{"compound": "Ge/Al0.75Ga0.25As0.5P0.5 heterostructure, (001) orientation, at the in-plane lattice constant of GaAs", "method": "ML-HSE06 + SOC", "remark": "this method failed a lab check", "CBO (Al0.75Ga0.25As0.5P0.5 relative to Ge) [eV]": -0.10}